A fitted model's guesses for real and hypothetical materials (not simulated directly)

Calculations on strontium orthogermanate (P4₁22) with ML-r²SCAN yield a mean lattice thermal conductivity with one isotope of each element at 300 K by the Boltzmann equation in r2SCAN of 2.82 W/(m K).
Calculations on Mg2FeVO6 (R3) (at 300 K) with ML-r²SCAN+U yield an isotopically pure lattice thermal conductivity of 6.1 W/(m K).
With ML-r²SCAN, we obtain for Li₂HCl (Fm3̄m) (at 300 K) an isotopically pure lattice thermal conductivity of 3.8 W/(m K).
With ML-r²SCAN, we obtain for the magnesium cadmium selenide MgCd₄Se₅ (I4̄) (temperature: 300) a mean lattice thermal conductivity with one isotope of each element at 300 K by the Boltzmann equation in r2SCAN of 4.9 W/(m K).
Calculations on TaOCl2 (Pmmn) (temperature: 300) with ML-r²SCAN+rVV10 yield a mean lattice thermal conductivity with one isotope of each element at 300 K by the Boltzmann equation in r2SCAN of 10.2 W/(m K).
With ML-r²SCAN+rVV10, we obtain for Mg₃Ca₆P₃C₃N₇ (R3̄) (at 300 K) an isotopically pure lattice thermal conductivity of 3.09 W/(m K).
Calculations on BiI₂Cl (C2/m) (at 300 K) with ML-r²SCAN+rVV10 yield an isotopically pure lattice thermal conductivity of 0.60 W/(m K).
Calculations on Cd2BiSbP6 (Ccce) (temperature: 300) with ML-r²SCAN+rVV10 yield a mean lattice thermal conductivity with one isotope of each element at 300 K by the Boltzmann equation in r2SCAN of 2.37 W/(m K).
With ML-r²SCAN, we obtain for AlHf₃Li₃Na₂₄As₁₄ (C2/m) (at 300 K) an isotopically pure lattice thermal conductivity of 0.77 W/(m K).
With ML-r²SCAN, we obtain for the calcium gallium sulfide Ca₂Ga₂S₅ (Pbca) (at 300 K) an isotopically pure lattice thermal conductivity of 1.25 W/(m K).
Calculations on the magnesium tungsten oxide MgW₆O₁₂ (R3) (temperature: 300) with ML-r²SCAN yield a mean lattice thermal conductivity with one isotope of each element at 300 K by the Boltzmann equation in r2SCAN of 12.5 W/(m K).
Calculations on AgGaO₅Se (C2/c) with ML-r²SCAN yield a mean lattice thermal conductivity with one isotope of each element at 300 K by the Boltzmann equation in r2SCAN of 2.10 W/(m K).
Calculations on the rubidium silver phosphide Rb₂AgP (P4/n) (at 300 K) with ML-r²SCAN+rVV10 yield an isotopically pure lattice thermal conductivity of 0.94 W/(m K).
Calculations on the potassium manganese arsenide KMn₄As₃ (P4/mmm) (at 300 K) with ML-r²SCAN+rVV10 yield an isotopically pure lattice thermal conductivity of 3.3 W/(m K).
With ML-r²SCAN+rVV10, we obtain for In4SiAs2Se (I-42m) a mean lattice thermal conductivity with one isotope of each element at 300 K by the Boltzmann equation in r2SCAN of 9.4 W/(m K).
With ML-r²SCAN+U, we obtain for the bismuth nickel oxide Bi₂Ni₂O₅ (P2₁/c) (at 300 K) an isotopically pure lattice thermal conductivity of 2.38 W/(m K).
With ML-r²SCAN+rVV10, we obtain for YLiTeS (R3m) a mean lattice thermal conductivity with one isotope of each element at 300 K by the Boltzmann equation in r2SCAN of 2.78 W/(m K).
Calculations on ZnCu₂SiSeS₃ (P1) (temperature: 300) with ML-r²SCAN+rVV10 yield a mean lattice thermal conductivity with one isotope of each element at 300 K by the Boltzmann equation in r2SCAN of 6.5 W/(m K).
With ML-r²SCAN, we obtain for AcNaN₂H₂ (C2/m) (at 300 K) an isotopically pure lattice thermal conductivity of 2.92 W/(m K).
With ML-r²SCAN, we obtain for the copper cadmium tin oxide CuCdSnO₄ (Imma) (at 300 K) an isotopically pure lattice thermal conductivity of 11.4 W/(m K).
With ML-r²SCAN, we obtain for Al₄CdP₄O (R3m) (at 300 K) an isotopically pure lattice thermal conductivity of 19.4 W/(m K).
Calculations on Sn₂Be₂SbP₃ (C2) with ML-r²SCAN+rVV10 yield a mean lattice thermal conductivity with one isotope of each element at 300 K by the Boltzmann equation in r2SCAN of 26.2 W/(m K).
Calculations on LaPrAg4Sb2Se8 (Imma) with ML-r²SCAN+rVV10 yield a mean lattice thermal conductivity with one isotope of each element at 300 K by the Boltzmann equation in r2SCAN of 0.54 W/(m K).
With ML-r²SCAN, we obtain for the barium magnesium arsenide BaMg₂As₂ (P3̄m1) (at 300 K) an isotopically pure lattice thermal conductivity of 6.9 W/(m K).